Within ML-PBEsol, rhombohedral HgSn12I24 (space group R-3, #148) is found to have a bulk modulus B_0 of 13.2 GPa.
tetragonal Cu4Te5O12Br4 (space group P4/n, #85) was studied in ML-r²SCAN, where its m_e* equals 18.7 m₀.